# Values estimated by a neural network (not calculations)

non-crystalline Si-H-N-C (22 at.% H, 19 at.% N and 9 at.% C, balance Si, 2.523 g/cc); ML-r²SCAN+rVV10 (remark: a learned potential made the glass); Young's modulus: 148 GPa
Li3AtF2 (Fdd2); ML-r2SCAN meta-GGA; electron effective mass: 0.40 m_e
Mn3Mg (I4mm); ML-r2SCAN meta-GGA (remark: without LO-TO splitting); highest zone-center phonon: 283 cm-1
non-crystalline HfMgOxNy (Hf:Mg = 68:32, O:N = 50:50); ML-r²SCAN+rVV10 (remark: a learned potential made the glass); formation energy: -2.50 eV/atom